These calculated values have been blurred a little, so none is exact.

Based on approximate r2SCAN, the work per unit area to separate the interface without relaxation for crystalline Mo₃Mg/a-HfO₂ (remark: a learned potential made the glass) is estimated at about 2.50 J/m^2.
Checked the approximate PBE0 pairing energy (positive means attraction) for Sr_Hf⁰ + Ta_Hf⁺ → (Sr_Hf-Ta_Hf)⁺ for a strontium–tantalum defect pair (SrHf–TaHf) in ferroelectric orthorhombic HfO₂ (remark: the host may rearrange around Sr_Hf–Ta_Hf(+1)) and got 0.63 eV.
Turning to interfacial N-site Se in the AlN/GaN(0001) heterostructure (2.85×10¹⁴/cm²), the approximate r2SCAN ΔE_seg (AlN bulk → interface) amounts to about -0.99 eV.
Turning to a carbon–magnesium defect pair (CP–MgIn) in InP, the approximate HSE06 pairing energy (positive means attraction) for Fermi level at the conduction band minimum amounts to about -0.2 eV.
If approximate PBE0 is used for a vacancy–hydrogen defect pair (V_O–Hᵢ) in beta-Ga₂O₃ (remark: the atom fills the vacancy), the resulting pairing energy (positive means attraction) for V_O⁰ + Hᵢ⁺ → (V_O-Hᵢ)⁺ is about 0.23 eV.
In the case of the Pd host with Re solute at T = 450 K, the lowest site segregation energy ΔE_seg from approximate r2SCAN is -0.7 eV.
The approximate r2SCAN+rVV10 with HSE06 band edges number for the valence band lineup (PtTe₂ measured from PtTeS) of monolayer PtTeS stacked on monolayer PtTe₂ (remark: unreliable, as it has next to no gap; this method failed a lab check: barrier for holes) is about 1.69 eV.
Turning to interstitial F at the In₀.₂₅Ga₀.₇₅N/GaN(0001) interface (2.85×10¹⁴/cm²), the approximate r2SCAN partition energy E_part (in In₀.₂₅Ga₀.₇₅N − in GaN) amounts to about -0.62 eV.
Evaluating the conduction band lineup (InSe measured from WTeS) for monolayer InSe stacked on monolayer WTeS with approximate r2SCAN+rVV10 with HSE06 band edges gives about 0.5 eV.
The approximate HSE06 number for the metastable (0/-) thermodynamic transition level below the conduction band edge of a phosphorus–oxygen defect pair (P_Ge–Oᵢ) in zinc-blende Si₀.₅Ge₀.₅ (chemically ordered alloy) is about 0.57 eV.
The approximate r2SCAN value of the migration energy along [0 0 1] for Cu migration by the interstitial mechanism in HfSiO4 (I41/amd, zircon-type, charge +2, unpaired electrons: 1) is about 0.63 eV.
For a system consisting of a calcium–vacancy defect pair (CaGa–VGa) in GaN (remark: Ca_Ga–v_Ga(+2) can rearrange into a lower defect; the host may rearrange around Ca_Ga–v_Ga(+2); Ca_Ga–v_Ga(+1) can rearrange into a lower defect; the host may rearrange around Ca_Ga–v_Ga(+1); Ca_Ga–v_Ga can rearrange into a lower defect), the approximate HSE06 (2+/+) thermodynamic transition level above the valence band edge is 1.10 eV.
The approximate HSE06 metastable (6+/5+) thermodynamic transition level above the valence band edge for a fluorine–nitrogen defect pair (FO–NO) in rutile GeO₂ (P4₂/mnm, No. 136) (remark: F_O–N_O(+6) may not be converged; the host may rearrange around F_O–N_O(+6)) is -0.1 eV.
With approximate r2SCAN, the pairing energy (positive means attraction) for B_Ga⁰ + Sn_Ga⁺ → (B_Ga-Sn_Ga)⁺ for B on Ga's site next to Sn on Ga's site in wurtzite GaN (P63mc) is 0.05 eV.
In approximate r2SCAN+rVV10, the interface separation energy associated with a fcc Cu(110)/perovskite GdScO₃(100) stack (remark: this method failed a lab check: work of separation) is 1.3 J/m^2.
System: a substitutional indium impurity at the Si₀.₅Ge₀.₅/amorphous Ti₀.₃₃(Si,Ge)0.67 junction (sample 4, atomic plane 3, germanium site 4, adjacent to 1 titanium, 1 germanium and 3 silicon atoms); functional: approximate r2SCAN (VASP, relaxed, cutoff ev: 450, datasets: semicore, force limit: 0.015, spin orbit: False); electron barrier height shift: 0.35 eV.
